## LaGe2Zn4 (P42/mnm), neutral Zn vacancy
ML-DFT-r2SCAN results
net moment change per monovacancy (ΔM_vac): -0.001 μB

## monoclinic Ag2In2Se3S (P2/m), neutral sulfur vacancy
ML-HSE06+D3 results
net moment change per monovacancy (ΔM_vac): -0.002 μB

## rhombohedral Tm2AgTe (R-3m), neutral tellurium vacancy
ML-r2SCAN+rVV10 results
remark: 4f moments left out
net moment change per monovacancy (ΔM_vac): 0.000 μB

## tetragonal NbZrO2 (P4/mmm), neutral oxygen vacancy
ML-DFT-r2SCAN results
net moment change per monovacancy (ΔM_vac): 0.004 μB

## rhombohedral ScWMoB6 (R3m), neutral tungsten vacancy
ML-DFT-r2SCAN results
net moment change per monovacancy (ΔM_vac): -0.001 μB

## orthorhombic Rh4AlSe2 (Cmcm), neutral selenium vacancy
ML-r2SCAN+rVV10 results
net moment change per monovacancy (ΔM_vac): 0.004 μB

## trigonal BrIr2O6 (P-31m), neutral oxygen vacancy
ML-DFT-r2SCAN results
net moment change per monovacancy (ΔM_vac): 0.017 μB

## hexagonal HgB2Hf2N3 (P63/mmc), neutral nitrogen vacancy
ML-DFT (LDA) results
net moment change per monovacancy (ΔM_vac): 0.000 μB

## orthorhombic ScGaO3 (Pcca), neutral oxygen vacancy
ML-DFT-r2SCAN results
net moment change per monovacancy (ΔM_vac): 0.001 μB

## TaOsAl2 (P21/m), neutral Al vacancy
ML-DFT-r2SCAN results
net moment change per monovacancy (ΔM_vac): 0.002 μB

## Ge6PdPt2Se18 (C2/m), neutral Se vacancy
ML-r2SCAN+rVV10 results
net moment change per monovacancy (ΔM_vac): 0.001 μB

## La6Ag2Sn2Ge3S7 (Cmmm), neutral S vacancy
ML-DFT-r2SCAN results
net moment change per monovacancy (ΔM_vac): -0.001 μB

## Ti6SiGeC4 (Cmmm), neutral C vacancy
ML-DFT-r2SCAN results
net moment change per monovacancy (ΔM_vac): 0.004 μB

## monoclinic Pt2IrTe6 (C2/m), neutral tellurium vacancy
ML-DFT-r2SCAN results
net moment change per monovacancy (ΔM_vac): 0.000 μB

## Sr3Be9Sb3WN7 (C2), neutral N vacancy
ML-r2SCAN+rVV10 results
net moment change per monovacancy (ΔM_vac): 0.494 μB

## monoclinic La4Ag2Ge3As2Se8 (Cm), neutral silver vacancy
ML-r2SCAN+rVV10 results
net moment change per monovacancy (ΔM_vac): 0.006 μB